Approximate values: calculated results with some random noise added.

The entry for the interface of Al0.75Ga0.25N with Al0.4375Ga0.5625N grown on AlN(0001) (remark: this method failed a lab check: barrier for holes) records the approximate HSE06+SOC hole barrier from the first layer into the second as about -0.24 eV.
The hole barrier from the lower sheet into the upper obtained with approximate r2SCAN+rVV10 with HSE06 band edges for a WS2/MgPSe3 van der Waals heterostructure (remark: this method failed a lab check: barrier for holes) is about -0.60 eV.
For the B_Si–Ti_Hf center in hafnon (hafnium silicate), approximate HSE06 gives the binding energy (positive if they attract) (between neutral defects) as about -0.04 eV.
For the binding energy (positive if they attract) (Al_C(-1) + N_C(-1) → Al_C–N_C(-2)) of the Al_C–N_C center in cubic diamond (carbon), approximate HSE06 yields about 1.4 eV.
According to approximate r2SCAN with hybrid band edges, the hole barrier for WSe2 monolayer covered by amorphous HfO1.71N0.19 (remark: a learned potential made the glass; this method failed its lab check) equals 1.9 eV.
What does approximate r2SCAN give for the transition level above valence band (0/-3) of the N_O–Vac_In center in IGZO (P2/m, No. 10, chemically ordered alloy)? about 1.71 eV.
Using approximate HSE06+SOC, we find that the hole barrier from the first layer into the second for the interface of Zn0.25Cd0.5Mg0.25S with GaAs grown on GaAs(110) is -1.78 eV.
